# A fitted model's guesses for possibly hypothetical materials

Crystal  Symmetry  System  Theory  Remark  Result
Th7Ni26Ge17Mo  No. 139  -  ML-DFT (r2SCAN)  -  plasma energy 2.54 eV
FeInV4Al2O16  No. 193  -  ML-r2SCANh  -  clamped-ion dielectric permittivity ε(∞) 3.85
amorphous Ta0.65Ti0.35O2.325  -  -  ML-r2SCAN+rVV10  a learned potential made the glass  elastic modulus (E) 98 GPa
Sc8Zr4Ca3SrO24  No. 2  (011)-oriented surface, from the bulk band edges  ML-DFT (r2SCAN)  -  ionisation energy 6.19 eV